Surrogate-model predictions

ML-HSE06 predicts that the 1NN complex of Ca occupying one Al site with Te on the O sublattice in alpha-Al2O3 in R-3c has a charge-conserving binding energy for Ca_Al(+1) + Te_O(+4) → Ca_Al–Te_O(+5) of 2.89 eV. ML-HSE06 predicts that a Fe_i interstitial beside a Mg atom occupying a Ga site in β-Ga2O3 has a binding energy for Mg_Ga(-1) + Fe_i(+1) → Mg_Ga–Fe_i(0) of 0.6 eV. ML-predicted r2SCAN gives Fe migration by the interstitial mechanism in HfO2 in Pca21 (polar orthorhombic, charge +3) a migration barrier of 2.95 eV. ML-estimated HSE06 predicts that F at an interstitial site in the first coordination shell of interstitial Co in 4H-SiC in P63mc has a Fermi-level-dependent binding energy at the conduction band's bottom of 0.46 eV. ML-predicted HSE06 predicts that substitutional Ba on the Zr sublattice next to a W_Zr substitution in monoclinic ZrO2 has a binding energy with pair and constituents neutral of 4.46 eV. surrogate HSE06 predicts that a Cr_i interstitial beside a F atom occupying an O site in rhombohedral LaAlO3 in R-3c (remark: shallow levels aren't counted) has a +1/0 thermodynamic level (from VBM) of 4.87 eV. ML-predicted HSE06 predicts that a complex of the Nb-on-Al substitution and interstitial Ni at nearest-neighbour separation in wurtzite AlN in P63mc (remark: shallow levels aren't counted) has a position of the +3/+2 level above the VBM of 1.07 eV. ML-HSE06 gives a nearest-neighbor pair of a Cl interstitial and substitutional Be on the B sublattice in cubic BN a binding energy evaluated at the conduction band's bottom of 0.09 eV. ML-estimated HSE06 predicts that an interstitial Cr atom with one As atom in place of a host Si atom as its nearest neighbour in diamond cubic Si in Fd-3m has an energy released by the reaction As_Si(+1) + Cr_i(0) → As_Si–Cr_i(+1) of 0.11 eV. ML-estimated HSE06 predicts that the Mn_i defect in the first coordination shell of the In-on-Sn substitution in rutile SnO2 in P42/mnm (remark: shallow levels aren't counted) has a ε(+2/+1) − E_V of 1.7 eV. ML-predicted HSE06 gives Hf on Si's site next to interstitial Cl in Si2N2O in Cmc21 (remark: shallow levels aren't counted) a transition level above valence band (-1/-3) of 6.28 eV. surrogate HSE06 gives a single Zr vacancy in the first coordination shell of the N interstitial in Hf0.5Zr0.5O2 in hafnia's polar orthorhombic form, with Hf and Zr in alternate (001) planes an energy released by the reaction v_Zr(-4) + N_i(+1) → v_Zr–N_i(-3) of 2.5 eV. ML-predicted HSE06 predicts that Mn at an interstitial site as a nearest neighbour of the La-on-Ga substitution in hexagonal GaN has a binding energy (Fermi level at the valence band's top) of 0.16 eV. ML-predicted HSE06 predicts that Se on the O site paired with a F interstitial in alpha-quartz SiO2 in P3221 (remark: shallow levels aren't counted) has a position of the +2/+1 level above the VBM of 0.36 eV. ML-estimated HSE06 gives an O vacancy next to an extra, interstitial Be atom in cubic Y2O3 in Ia-3 (remark: shallow levels aren't counted) a (+2/0) level measured from the valence band maximum of 4.59 eV. surrogate HSE06 gives Ba on Ge's site next to interstitial C in rutile GeO2 a binding energy of the complex formed via Ba_Ge(0) + C_i(+2) → Ba_Ge–C_i(+2) of 3.59 eV.